Read every value below as a machine-learned estimate of what the stated method would give, not as a calculation or measurement. Some random noise has been added.

Result for the Sn(100)/C40-type TaSi2(10-11) stack with 9.0 F atoms per square nanometre between the layers (remark: not checked against measurements), ML-predicted r2SCAN level, relaxed separation work: 0.25 J/m2.
The ML-predicted r2SCAN functional places the work of adhesion (energy per area to part the interface into relaxed surfaces, leaving the impurity where the energy is lower) for the NiAl(110)/Y-ended YB2(0001) (aluminium diboride structure) boundary decorated with 5.3e14 F atoms per square centimetre (remark: not checked against measurements) at 0.7 J/m2.
ML-predicted r2SCAN+rVV10 puts the relaxed separation energy per unit area for the Ir(111)-on-OsO2(110) (rutile structure) interface carrying B at a dose of 1.2e15 cm^-2 (remark: this method has passed no lab check, and failed one on pairs that react) at 3.52 J/m².
Based on ML-predicted r2SCAN+rVV10, the relaxed work of separation (cost per unit area of detaching the film, with the impurity on the more favourable face) for the La(111)/TiN(001) (rock salt structure) interface after the addition of 6.2e14 atoms/cm² of B (remark: this method has passed no lab check, and failed one on pairs that react) is estimated at 2.0 J/m2.
Note on Cu(111) bonded to LaScO3(100) (orthorhombic perovskite structure) with an amount of Cl equivalent to 0.12 ML in between (remark: this method failed a lab check: a work of adhesion's change between two substrates): relaxed adhesion energy (work per area to split the interface, minimized over which surface keeps the impurity) with ML-predicted r2SCAN+rVV10 is 0.78 J/m2.
For the relaxed separation energy per unit area for Ag(111) on MnP-type NiGe(111) with H at a coverage of 0.55 ML between them (remark: not checked against measurements), the ML-predicted r2SCAN value is 0.7 J/m2.
Note on the interface between NiAl(110) and Al-ended 211 MAX-type Ti2AlC(0001) containing 1/4 ML of C (remark: this method has passed no lab check, and failed one on pairs that react): relaxed work of separation (cost per unit area of detaching the film, with the impurity on the more favourable face) with ML-predicted r2SCAN+rVV10 is about 2.5 J/m2.
